ML-r2SCAN+U predicts that CaFe(SBr4)2 (#115) (remark: without LO-TO splitting) has a highest zone-center phonon of 425 cm-1.

ML-r2SCAN+rVV10 gives Cu2GeSnSe3O (#5) (remark: without LO-TO splitting) a highest zone-center phonon of 585 cm-1.

ML-r2SCAN+U predicts that TlFeP3O9 (#1) (remark: without LO-TO splitting) has a highest zone-center phonon of 1272 cm-1.

ML-r2SCAN gives KSeO2Cl (#11) (remark: without LO-TO splitting) a highest zone-center phonon of 868 cm-1.

ML-r2SCAN gives Ti(SeO3)2 (P21/c) (remark: without LO-TO splitting) a highest zone-center phonon of 917 cm-1.

ML-r2SCAN predicts that Sr2PaP3 (C2/m) (remark: without LO-TO splitting) has a highest zone-center phonon of 296 cm-1.

ML-r2SCAN predicts that Na5TlF8 (#82) (remark: without LO-TO splitting) has a highest zone-center phonon of 411 cm-1.

ML-r2SCAN gives CaPd4Ga2 (#136) (remark: without LO-TO splitting) a highest zone-center phonon of 239 cm-1.

ML-r2SCAN gives ZrCl2O9 (#2) (remark: without LO-TO splitting) a highest zone-center phonon of 1301 cm-1.

ML-r2SCAN gives NiAl2S4 (#227) (remark: without LO-TO splitting) a highest zone-center phonon of 443 cm-1.

ML-r2SCAN predicts that Na6SeSO (#29) (remark: without LO-TO splitting) has a highest zone-center phonon of 403 cm-1.

ML-r2SCAN predicts that Li3AgSb4S8 (C2/c) (remark: without LO-TO splitting) has a highest zone-center phonon of 352 cm-1.

ML-r2SCAN+rVV10 gives Ti11Nb11Se2S2 (#166) (remark: without LO-TO splitting) a highest zone-center phonon of 370 cm-1.

ML-r2SCAN gives BeWO4 (beryllium tungstate) (#216) (remark: without LO-TO splitting) a highest zone-center phonon of 1108 cm-1.

ML-r2SCAN predicts that Sr3La3Ru2O12 (#14) (remark: without LO-TO splitting) has a highest zone-center phonon of 692 cm-1.

ML-r2SCAN+U gives LTT Nd2NiO4 (remark: without LO-TO splitting) a highest zone-center phonon of 701 cm-1.

ML-r2SCAN predicts that Ho2TiSnS2O5 (I4/m) (remark: without LO-TO splitting) has a highest zone-center phonon of 764 cm-1.

ML-r2SCAN+rVV10 gives SmTe2I (Cmcm) (remark: without LO-TO splitting) a highest zone-center phonon of 160 cm-1.

ML-r2SCAN+U gives Mg4NdMn3O12 (#166) (remark: without LO-TO splitting) a highest zone-center phonon of 708 cm-1.

ML-r2SCAN+rVV10 predicts that AuCSb (P6mm) (remark: without LO-TO splitting) has a highest zone-center phonon of 1503 cm-1.

ML-r2SCAN+rVV10 gives GaGeS (#166) (remark: without LO-TO splitting) a highest zone-center phonon of 348 cm-1.

ML-PBE0 predicts that Zr2P3NO13 (#9) (remark: without LO-TO splitting) has a highest zone-center phonon of 1442 cm-1.

ML-r2SCAN+U gives Cs3Co2F7 (#5) (remark: without LO-TO splitting) a highest zone-center phonon of 428 cm-1.

ML-HSE06 predicts that CeTh6ZrO16 (#166) (remark: without LO-TO splitting) has a highest zone-center phonon of 640 cm-1.

ML-r2SCAN0 gives Sr3CaO4 (#144) (remark: without LO-TO splitting) a highest zone-center phonon of 502 cm-1.

ML-r2SCAN gives PTeO4 (#1) (remark: without LO-TO splitting) a highest zone-center phonon of 1173 cm-1.

ML-HSE06 gives Hf3ZrPb2O12 (#88) (remark: without LO-TO splitting) a highest zone-center phonon of 728 cm-1.

ML-r2SCAN gives Mg4Cd4TeS7 (#155) (remark: without LO-TO splitting) a highest zone-center phonon of 368 cm-1.

ML-r2SCAN gives Be15FeO16 (#8) (remark: without LO-TO splitting) a highest zone-center phonon of 964 cm-1.

ML-HSEsol predicts that SrAl2SnAs4 (#2) (remark: without LO-TO splitting) has a highest zone-center phonon of 370 cm-1.

ML-r2SCAN+rVV10 gives Ba8Sr4Te9SeS2 (#2) (remark: without LO-TO splitting) a highest zone-center phonon of 183 cm-1.

ML-r2SCAN gives TiPtSi (#62) (remark: without LO-TO splitting) a highest zone-center phonon of 436 cm-1.